ML-r²SCAN+U and HSE06 predicts that Ba4AlFe5O14 (barium aluminum iron oxide) (P3) has a total (electronic + ionic) dielectric constant of 18.6.
ML-r²SCAN gives a neutral Ge monovacancy in CoLi2GeS4 (I4/m) (germanium chemical potential at its upper limit) an E_form of 3.19 eV.